A fitted model's guesses for real and hypothetical materials.

compound  functional  remark  φBn [eV]
P213 RhSi(110) on R-3m CaGa2As2(10-14)  ML-r2SCAN+rVV10 with HSE06 band edges  this method failed a lab check  0.85
tetragonal TiSb2(101)/half-Heusler NdPdBi(110) contact  ML-r2SCAN+rVV10 with HSE06 band edges  this method failed a lab check; 4f levels left out  0.27
bcc Nb(111)/cubic C(111) contact, fit 2  ML-r2SCAN+rVV10 with HSE06 band edges  this method failed a lab check  4.08
fcc Al(100)/cubic ScNiBi(110) contact  ML-r2SCAN+rVV10 with HSE06 band edges  this method failed a lab check  0.13
P213 CoSi(100) on C2/c Nb2O5(100)  ML-r2SCAN+rVV10 with HSE06 band edges  this method failed a lab check  0.38
bcc Nb(110)/cubic RbCaF3(100) contact  ML-r2SCAN+rVV10 with HSE06 band edges  this method failed a lab check  2.05
rhombohedral PdCoO2(01-15)/tetragonal NaMgAs(001) contact  ML-r2SCAN+rVV10 with HSE06 band edges  this method failed a lab check  0.71
cubic VH2(110)/cubic Lu2O3(110) contact  ML-r2SCAN+rVV10 with HSE06 band edges  this method failed a lab check  1.76